Cs12Cu12AsP7 (space group C2), P vacancy migration, path: the easiest / ML-r2SCAN on a learned potential's paths / activation barrier for hopping 1.37 eV
P-3m1 CaMg2As2(10-11)/P42/nmc ZrO2(101) junction / ML-r2SCAN+rVV10 with HSE06 band edges / valence band offset ΔEv (positive if lower in ZrO2) 4.05 eV
La3NbRu9Pd2As36 (space group P-3) / ML-r2SCAN / G-modulus 82 GPa
ZrO2 with a Sr3Pd metal gate / ML-r2SCAN (remark: a learned potential made the glass) / ideal work of separation with unrelaxed surfaces 2.66 J m⁻²
TiAuIn (space group F-43m), temperature: 300 / ML-r2SCAN / Tr(κL)/3 of the isotopically pure material at 300 K (BTE, r2SCAN functional) 13.0 W m-1 K-1
Cs5CI4 (101) (space group P-1) / ML-r2SCAN / surface energy γ 0.11 J m⁻²
Ta3C2S2 (space group P-3m1), (11-22) surface / ML-r2SCAN+D4 / work function φ 4.61 eV
AgAlTe2 (space group I-42d), Si on Al's site, in the growth that favours it most / ML-r2SCAN+rVV10 with HSE06 band edges (remark: further charges may be stable) / formation energy with the Fermi level at midgap 0.87 eV